Estimates for ideal, clean interfaces

crystal & theory & work of separation (WoS) [J/m2] \\
\hline
CrO2(100)/WC(11-20) junction & ML-r2SCAN+rVV10 & 2.7 \\
Tc(0001)/Ag2F(01-11) junction & ML-r2SCAN+rVV10 & 2.53 \\